Learned estimates of DFT results for real and hypothetical materials (not first-principles results)

Q: What does ML-r²SCAN+rVV10 give for P63/mmc WS2(0001) on P-3m1 CaMg2N2(0001) (remark: this method failed a lab check)?
A: The interfacial work of separation is 0.56 J/m^2.

Q: What does ML-r²SCAN+rVV10 give for the TaN(100)–1L-MoSi$_2$N$_4$ interface?
A: The work of separation without relaxation is 0.85 J/m^2.

Q: What does ML-DFT (r2SCAN) give for PdSn on top of β-Ga$_2$O$_3$(010)?
A: The interfacial energy σ is 1.68 J/m^2.

Task: estimate the ML-DFT (r2SCAN) result for As1 Nb2 Pd13 Sb1 (P3).
Answer: plasma frequency 2.44 eV

Task: estimate the ML-r²SCAN with HSE06's shift result for Zr$_{0.51}$Hf$_{0.3}$Sc$_{0.19}$O$_{1.905}$ glass (remark: a learned potential made the glass; this method failed a lab check).
Answer: predicted Tauc-plot optical bandgap 5.19 eV

Q: What does ML-DFT-PBEsol give for Ga2 N1 Zr3 (P4$_1$32)?
A: The incompressibility is 148 GPa.

Task: estimate the ML-hybrid DFT (HSE06) result for S3 Sc4 Si1 (I4/mmm).
Answer: predicted E$_g$ 0.00 eV

Q: What does ML-DFT (r2SCAN) give for the (116) surface plane of C3 Sc1 Ti2 (I4/mmm)?
A: The specific surface energy is 1.65 J/m^2.